Estimates for ideal, clean interfaces

Formula; Functional; Ideal work of separation [J m⁻²]
P-3m1 SrMg2As2(0001) on P-3m1 CaZn2P2(10-11); ML-r2SCAN+rVV10; 0.9
Cu2CdSnTe4 (101) with a Ta2O5 (100) overlayer; ML-r2SCAN+rVV10; 0.4